# Neural-network predictions for known or invented materials (not simulated directly)

bilayer PdO2 by ML-r²SCAN+rVV10 (remark: this method failed a lab check) -> ideal work of separation 0.384 J/m²
InSr2As2F(211) surface [I-42d, No. 122] by ML-r²SCAN+rVV10 -> E_surf 0.78 J/m²
β-In0.5Ga1.5O3/β-Ga2O3 on β-Al1.25In0.5Ga0.25O3(010) by an ML model of a dielectric-dependent hybrid + spin-orbit coupling (remark: this method failed a lab check) -> conduction band discontinuity ΔEc (positive if higher in β-Ga2O3) 0.47 eV
GaN (000-1) covered by TaSi2 by ML-r²SCAN -> interface energy 1.77 J/m²
La2O5C [C2/c, No. 15] by ML-r²SCAN+D4 -> compression modulus 112 GPa
P4/nmm SrHBr(001) on Pm-3m LaAlO3(110) by ML-r²SCAN+rVV10 (remark: this method failed a lab check) -> work of separation W_sep 0.43 J/m²
Ir8AgLi7Rb21Cs3O32 [C2/c, No. 15] by ML-r²SCAN -> average electron effective mass 21.4 m0
MgYb2Se4 spinel by ML-r²SCAN+rVV10 -> unscreened plasma frequency 0.69 eV
4H-SiC/Y0.8Mg0.2N1.6 interface by ML-r²SCAN with hybrid band edges (remark: a learned potential made the glass; this method failed a lab check) -> conduction-edge offset (barrier for electrons) -0.72 eV
R-3m BaSiF6 (11-20)/I41/a CaWO4 (001) heterointerface by ML-r²SCAN+rVV10 with HSE06 band edges -> valence band discontinuity ΔEv (positive if higher in BaSiF6) -2.05 eV
Cu, single rhodium impurity atom by ML-r²SCAN -> solution energy relative to the elemental solute 0.00 eV
ULi2F6 [C2/m, No. 12] by ML-r²SCAN+U -> average electron effective mass 26.7 m0
Cs2CrV2O4(PO4)2 [P21/c] by ML-r²SCAN -> ΔHf -2.56 eV/atom
AgYBaSeS2 [Cmcm, No. 63] by ML-HSE -> high-frequency dielectric constant 5.72
Ag4Sr2La [Immm, No. 71], Vac_Ag migration, path: the easiest by ML-r²SCAN on a learned potential's paths -> migration energy 0.53 eV
Li3BAs2 [P42/mnm, No. 136] by ML-r²SCAN -> low-frequency dielectric constant 11.6
Sn2Mg2As3N [C2, No. 5] by ML-r²SCAN, averaged at 300 K, over all directions -> avg. mh* 0.47 m0
WVAgO6 [P-31c, No. 163] by ML-r²SCAN and HSE06 -> high-frequency dielectric constant 6.81
Pb(111) on ScN(001) (rock salt structure) by ML-r²SCAN+rVV10 (remark: this method failed a lab check) -> work of separation W_sep 0.71 J/m²
AsI3F6 [P-1, No. 2] by ML-r²SCAN+rVV10 -> average electron effective mass 3.7 m0
InAsP (P fraction 0.375)/GaSb heterostructure grown on InP(001) by ML-HSE06 + spin-orbit coupling (remark: this method failed a lab check) -> conduction band discontinuity ΔEc (positive if higher in GaSb) 0.86 eV
amorphous HfO2-SrO-Al2O3-ZrO2 (17.4 mol% SrO, 8.7 mol% Al2O3 and 8.7 mol% ZrO2, balance HfO2) by ML-r²SCAN+rVV10 (remark: a learned potential made the glass) -> elastic modulus (E) 124 GPa
In0.5625Al0.25Ga0.1875As/AlP0.3125Sb0.6875 on InP(001) by ML-HSE06 + spin-orbit coupling (remark: this method failed a lab check) -> valence band discontinuity ΔEv (positive if higher in In0.5625Al0.25Ga0.1875As) -0.25 eV
I-42m Zr3GeO8 (001)/Pm-3m SrTiO3 (110) heterointerface, coincidence cell 2 by ML-r²SCAN+rVV10 with HSE06 band edges -> valence band discontinuity ΔEv (positive if higher in Zr3GeO8) -0.60 eV
amorphous Ta77Ti23 by ML-r²SCAN (remark: a learned potential made the glass) -> mass per unit volume 13.79 g/cm3
CaPd2 [I4/mmm] by ML-r²SCAN -> modulus of rigidity (G) 31.0 GPa
Al0.625Ga0.375As0.0625Sb0.9375/In0.6875Al0.1875Ga0.125As heterostructure grown on AlSb(001) by ML-HSE06 + spin-orbit coupling (remark: this method failed a lab check) -> valence band discontinuity ΔEv (positive if higher in Al0.625Ga0.375As0.0625Sb0.9375) 0.24 eV
GaAsO4 [P3121, No. 152], Ta incorporated on the Ga sublattice, in the growth environment that most promotes this defect by ML-r²SCAN with HSE06 band edges (remark: further charges may be stable) -> defect formation energy E^f for a mid-gap Fermi level 1.37 eV
GaAgSr3 [Cmcm, No. 63] by ML-r²SCAN+rVV10 -> predicted energy gap 0.00 eV
amorphous B94Ta6 oxide by ML-r²SCAN+rVV10 (remark: a learned potential made the glass) -> elastic modulus (E) 35.2 GPa
AlBaF5 [P21/c, No. 14], Si incorporated on the Al sublattice, in the growth environment that most promotes this defect by ML-r²SCAN with HSE06 band edges (remark: further charges may be stable) -> defect formation energy E^f for a mid-gap Fermi level -0.44 eV
MoScSrF6 [P-31c, No. 163] by ML-HSE -> high-frequency dielectric constant 2.28